Estimates, from a fitted model

Table. ML-estimated enthalpy of formation [eV per atom].
InAu -0.25
TiMg2 (P63/mmc) -0.02
Os0.9W0.1Se2 -0.42
Be₃Pr₃N₅ -1.4
Cl₁₇Cs₅Tl₄ -1.5
Cr1.21Sb0.08Te1.92 (P-3) -0.37